Properties predicted by machine learning for possibly hypothetical materials:

ML-r2SCAN meta-GGA run on S-doped Al at 500 K finished: GB segregation free energy = -1.1 eV